Task: estimate the ML-RPBE result for the (110) tetragonal CrSn2 surface in I4/mmm, No. 139.
Answer: O adsorption energy (RPBE) -0.22 eV

Task: estimate the ML-BEEF-vdW, on RPBE's structures result for the (11-20) hexagonal HfAl20Ga3Cu4Mo3 surface in P-6m2, No. 187.
Answer: H adsorption energy (BEEF-vdW) -0.31 eV

Q: What does ML-HSE06 + spin-orbit coupling give for the AlxGa1−xP (x = 0.25)–InxGa1−xP (x = 0.3125) heterointerface (substrate: In0.0625Ga0.9375P(001)) (remark: this method failed a lab check)?
A: The conduction band offset (second layer relative to the first layer) is 0.09 eV.

Task: estimate the ML-DFT-r2SCAN result for orthorhombic strontium orthoarsenate in Cmce, No. 64.
Answer: heat of formation -2.51 eV atom⁻¹

Q: What does ML-r2SCAN+rVV10 give for the Mg(10-10)/Ta2C(0001) interface (remark: this method failed a lab check)?
A: The work of separation is 2.98 J/m^2.

Q: What does ML-DFT-r2SCAN give for the (0001) surface of NaPa2ScIr4 in R-3m?
A: The E_vac − E_F is 2.29 eV.

Task: estimate the ML-r2SCAN+rVV10 result for bilayer TaNiTe3 (remark: this method failed a lab check).
Answer: work of separation 0.351 J/m^2

Task: estimate the ML-r2SCAN+rVV10 result for amorphous Ti60Si31Ge9 oxide (remark: a learned potential made the glass).
Answer: material density 3.25 g/cm^3